Estimated by a model fitted to DFT

Within ML-predicted r2SCAN+rVV10, Pm-3m TbMg(110) on Pm-3m KMgH3(100) (remark: this method failed a lab check: work of separation) is found to have a work of separation of 0.74 J/m².
Within ML-predicted r2SCAN+rVV10, tetragonal Pr2O2Te(101) on tetragonal ScVO4(100) is found to have a work of separation of 0.77 J/m².
Pm-3m Ni3Si(111) on Fd-3m LaRh2(111) was studied in ML-predicted r2SCAN+rVV10, where its work of separation equals 2.93 J/m².
cubic Mg2Ge(110) on cubic C(110) was studied in ML-predicted r2SCAN+rVV10, where its work of separation equals 2.63 J/m².
Within ML-predicted r2SCAN+rVV10, orthorhombic Ag3PS4(010) on orthorhombic Ag3AsS4(010) is found to have a work of separation of 0.62 J/m².
Within ML-predicted r2SCAN+rVV10, Al(001) on Mo2N(001) (anti-anatase structure) (remark: this method has passed no lab check, and failed one on pairs that react) is found to have a work of separation of 2.91 J/m².
Within ML-predicted r2SCAN+rVV10, cubic PdCu3(111) on B2 TiTc(110) is found to have a work of separation of 4.13 J/m².
Within ML-predicted r2SCAN+rVV10, orthorhombic TiGe2(111) on tetragonal Nb3B2(100) is found to have a work of separation of 3.79 J/m².
hexagonal MoC(10-10) on tetragonal WB(001) was studied in ML-predicted r2SCAN+rVV10, where its work of separation equals 4.92 J/m².
Within ML-predicted r2SCAN+rVV10, orthorhombic Cu2GeTe3(010) on monoclinic Ta6S(10-1) is found to have a work of separation of 2.1 J/m².
Within ML-predicted r2SCAN+rVV10, Ta-terminated Ta2B(001) covered by K(110) (remark: this method has passed no lab check, and failed one on pairs that react) is found to have a work of separation of 1.14 J/m².
hexagonal Zr3Al3C5(0001) on zinc-blende ZnTe(111)B was studied in ML-predicted r2SCAN+rVV10 (remark: this method failed a lab check: work of separation), where its work of separation equals 1.22 J/m².
A15 Cr3Si(100) on tetragonal Ti4O5(100) was studied in ML-predicted r2SCAN+rVV10, where its work of separation equals 3.23 J/m².
Within ML-predicted r2SCAN+rVV10, P-31c Ti3O(10-10) on Fd-3m Ge(111) (remark: this method failed a lab check: work of separation) is found to have a work of separation of 3.01 J/m².
cubic LuRh2(111) on A15 Cr3Si(111) was studied in ML-predicted r2SCAN+rVV10, where its work of separation equals 4.86 J/m².
Within ML-predicted r2SCAN+rVV10, monoclinic Nb2Se3(10-1) on tetragonal CuGaSe2(101) (remark: this method failed a lab check: work of separation) is found to have a work of separation of 0.37 J/m².